Surrogate-model predictions

* rutile titania, C–Ge complex (C_O–Ge_Ti): surrogate HSE06 hybrid DFT (remark: shallow levels aren't counted) ε(4+/2+) − Ev 2.64 eV
* alpha-quartz SiO2 in P3221, C on O's site next to interstitial vanadium (V, which isn't a vacancy): ML-estimated HSE06 hybrid DFT (remark: shallow levels aren't counted) ε(0/-) − Ev 5.77 eV
* rutile stannic oxide in P4_2/mnm, No. 136, Ge–La complex (Ge_Sn–La_Sn): surrogate HSE06 hybrid DFT (remark: shallow levels aren't counted) ε(0/-) − Ev 1.07 eV
* wurtzite gallium(III) nitride, P–Co complex (P_N–Co_i): ML-predicted HSE06 hybrid DFT (remark: shallow levels aren't counted) ε(3+/2+) − Ev 0.33 eV
* ZnTe (zinc telluride) in F-43m, No. 216, Si–vacancy complex (Si_Zn–V_Zn): ML-HSE06 hybrid DFT (remark: shallow levels aren't counted) ε(0/2-) − Ev 1.8 eV
* θ-aluminium oxide, Sb–C complex (Sb_Al–C_i): ML-predicted HSE06 hybrid DFT (remark: shallow levels aren't counted) ε(4+/3+) − Ev 0.7 eV
* diamond cubic Si in Fd-3m, Ag on Si's site next to B on Si's site: estimated HSE06 hybrid DFT (remark: shallow levels aren't counted) ε(+/0) − Ev 0.08 eV
* ordered Hf0.5Zr0.5O2 in Pc, No. 7, La–P complex (La_Hf–P_Hf), ordered alloy: estimated HSE06 hybrid DFT (remark: shallow levels aren't counted) ε(0/2-) − Ev 4.47 eV
* rhombohedral lanthanum aluminum oxide in R-3c, No. 167, P–Si complex (P_Al–Si_Al): estimated HSE06 hybrid DFT (remark: shallow levels aren't counted) ε(0/-) − Ev 5.29 eV
* cubic yttrium(III) oxide, Zn–Zr complex (Zn_Y–Zr_Y): ML-estimated HSE06 hybrid DFT (remark: shallow levels aren't counted) ε(+/0) − Ev 0.87 eV
* wurtzite AlN in P63mc, Ca on Al's site next to Mn on Al's site: ML-predicted HSE06 hybrid DFT (remark: shallow levels aren't counted) ε(0/-) − Ev 1.86 eV
* CuAu-I ordered InGaAs2 in P-4m2, La on In's site next to W on Ga's site, an ordered alloy: ML-estimated HSE06 hybrid DFT (remark: shallow levels aren't counted) ε(2+/+) − Ev 0.21 eV
* bixbyite indium sesquioxide in Ia-3, No. 206, P–vacancy complex (P_O–V_O): ML-estimated HSE06 hybrid DFT (remark: shallow levels aren't counted) ε(7+/5+) − Ev 0.84 eV
* Cu2O (dicopper oxide) in Pn-3m, No. 224, Y–Y complex (Y_Cu–Y_Cu): surrogate HSE06 hybrid DFT (remark: shallow levels aren't counted) ε(2+/+) − Ev 1.28 eV
* monoclinic zirconium oxide, H–N complex (H_i–N_i): estimated HSE06 hybrid DFT (remark: shallow levels aren't counted) ε(3+/2+) − Ev 1.72 eV
* zinc blende boron monoarsenide, Re–Co complex (Re_B–Co_i): ML-estimated HSE06 hybrid DFT (remark: shallow levels aren't counted) ε(2+/+) − Ev 0.44 eV
* wurtzite ZnO in P63mc, As on O's site next to F on O's site: surrogate HSE06 hybrid DFT (remark: shallow levels aren't counted) ε(+/0) − Ev 1.17 eV
* zinc blende Si0.5Ge0.5, Cr–O complex (Cr_i–O_i), ordered alloy: ML-HSE06 hybrid DFT (remark: shallow levels aren't counted) ε(+/0) − Ev 0.78 eV
* sphalerite zinc(II) selenide, N–Te complex (N_Se–Te_Se): surrogate HSE06 hybrid DFT (remark: shallow levels aren't counted) ε(+/-) − Ev 0.48 eV
* 4H-SiC in P63mc, Ti on Si's site next to vanadium (V, which isn't a vacancy) on Si's site: ML-estimated HSE06 hybrid DFT (remark: shallow levels aren't counted) ε(+/0) − Ev 1.06 eV
* zinc blende gallium(III) arsenide, C–Ni complex (C_As–Ni_Ga): ML-estimated HSE06 hybrid DFT (remark: shallow levels aren't counted) ε(-/2-) − Ev 0.56 eV
* h-boron nitride in P6_3/mmc, No. 194, B–Cu complex (B_N–Cu_i): estimated HSE06 hybrid DFT (remark: shallow levels aren't counted) ε(2+/+) − Ev 0.57 eV
* A-lanthanum(III) oxide, Re–H complex (Re_La–H_i): estimated HSE06 hybrid DFT (remark: shallow levels aren't counted) ε(4+/3+) − Ev 1.68 eV
* HfO2 in Pca21, P on O's site next to interstitial Cr: ML-estimated HSE06 hybrid DFT (remark: shallow levels aren't counted) ε(-/2-) − Ev 5.27 eV
* 2H-MoS2 in P63/mmc, Sb on Mo's site next to Ta on Mo's site: ML-predicted HSE06 hybrid DFT (remark: shallow levels aren't counted) ε(-/2-) − Ev 0.3 eV
* C (carbon) in Fd-3m, No. 227, Cl–Ti complex (Cl_C–Ti_C): estimated HSE06 hybrid DFT (remark: shallow levels aren't counted) ε(-/2-) − Ev 4.63 eV
* InGaZnO4 (indium gallium zinc oxide) in P2/m, No. 10, Sb–Zr complex (Sb_Ga–Zr_Zn), ordered alloy: ML-predicted HSE06 hybrid DFT (remark: shallow levels aren't counted) ε(4+/3+) − Ev 2.75 eV
* monoclinic gallia, In–Zn complex (In_Ga–Zn_Ga): ML-estimated HSE06 hybrid DFT (remark: shallow levels aren't counted) ε(+/0) − Ev 0.65 eV
* MgO in Fm-3m, Te on O's site next to Zn on Mg's site: ML-estimated HSE06 hybrid DFT (remark: shallow levels aren't counted) ε(3+/2+) − Ev 0.61 eV
* rutile GeO2 in P42/mnm, Hf on Ge's site next to interstitial Co: ML-predicted HSE06 hybrid DFT (remark: shallow levels aren't counted) ε(3+/2+) − Ev 0.54 eV
* zircon-type ZrSiO4, Be–Hf complex (Be_Zr–Hf_Zr): ML-predicted HSE06 hybrid DFT (remark: shallow levels aren't counted) ε(+/0) − Ev 0.59 eV
* sphalerite (zinc(II) sulfide), Sb–Na complex (Sb_Zn–Na_i): ML-estimated HSE06 hybrid DFT (remark: shallow levels aren't counted) ε(2+/+) − Ev 1.94 eV